These calculated values have been blurred a little, so none is exact.

For the electron barrier from the first layer into the second of the junction between BiAlO3 and NaxAg1−xSbO3 (x = 0.5) grown on Na0.5Ag0.5SbO3(001) (remark: this method failed a lab check: barrier for electrons), approximate dielectric-dependent hybrid+SOC yields about -0.89 eV.
System: the junction between AlxGa1−xAs (x = 0.5625) and InxGa1−xP (x = 0.6875) grown on GaAs(001); functional: approximate HSE06+SOC; electron barrier from the first layer into the second: about -0.23 eV.
For AlAs0.6875Sb0.3125/GaAs0.9375Sb0.0625 on In0.25Ga0.75As(001), the electron barrier from the first layer into the second at the approximate HSE06+SOC level of theory is about -0.7 eV.
The electron barrier from the first layer into the second obtained with approximate HSE06+SOC for GaAs/Al0.375Ga0.625As0.5P0.5 on GaAs(001) is about 0.24 eV.
The approximate HSE06+SOC data give the electron barrier from the first layer into the second for the junction between InxAl1−xP (x = 0.875) and InxGa1−xP (x = 0.75) grown on InP(001) as about -0.07 eV.
For the junction between AgTaO3 and BaSnO3 grown on NdScO3(001) (remark: this method failed a lab check: barrier for electrons), we find the approximate dielectric-dependent hybrid+SOC electron barrier from the first layer into the second to be -0.62 eV.
The table lists the approximate HSE06+SOC electron barrier from the first layer into the second for the junction between In0.3125Ga0.6875P0.875Sb0.125 and Al0.875Ga0.125As0.75P0.25 grown on GaAs(001) as -0.37 eV.
This section concerns the junction between ZnxCd1−xTe (x = 0.25) and CdxMg1−xTe (x = 0.5) grown on CdTe(001), whose electron barrier from the first layer into the second in approximate HSE06+SOC is 0.26 eV.
Entry for BaSn0.25Ti0.75O3/SrSn0.75Ti0.25O3 on BaSn0.25Ti0.75O3(001) (remark: this method failed a lab check: barrier for electrons): approximate dielectric-dependent hybrid+SOC electron barrier from the first layer into the second = about 1.36 eV.
Method: approximate HSE06+SOC; property: electron barrier from the first layer into the second; structure: the junction between AlxGa1−xN (x = 0.125) and AlxGa1−xN (x = 0.625) grown on AlN(0001); value: 0.75 eV.
The electron barrier from the first layer into the second obtained with approximate HSE06+SOC for In0.375Al0.0625Ga0.5625P/GaAs on GaAs(001) is -0.23 eV.
Estimated electron barrier from the first layer into the second for the junction between GaAs1−xPx (x = 0.875) and In0.0625Al0.875Ga0.0625P grown on GaAs0.125P0.875(001) (approximate HSE06+SOC): -0.6 eV.
Here the electron barrier from the first layer into the second for the junction between HgxMg1−xS (x = 0.125) and Hg0.3125Zn0.1875Cd0.5S grown on GaAs(001) is given by approximate HSE06+SOC as about -1.05 eV.
With exchange and correlation described by approximate dielectric-dependent hybrid+SOC, the electron barrier from the first layer into the second for the junction between BiGaO3 and Ca0.5Pb0.5Hf0.75Ti0.25O3 grown on KTaO3(001) (remark: this method failed a lab check: barrier for electrons) is 0.48 eV.
Based on approximate dielectric-dependent hybrid+SOC, the electron barrier from the first layer into the second for β-AlIn0.5Ga0.5O3/β-Ga2O3 on β-AlIn0.5Ga0.5O3(−201) is estimated at about -0.3 eV.
The approximate HSE06+SOC value of the electron barrier from the first layer into the second for Cd0.875Mg0.125Se/ZnTe on ZnTe(110) is about 1.1 eV.
